Estimates, from a fitted model

ML-estimated electronic dielectric constant:
Ca7Mg3Si4PtO20: 3.20
SmBiO4: 5.0
Na0.78Cs1.22Se3: 4.97
Ru0.75Os0.25O2: 14.8
LiGaCl4: 2.63
ZrAg2F6: 2.44
GeP2Se6: 7.4
LaBiO3: 5.3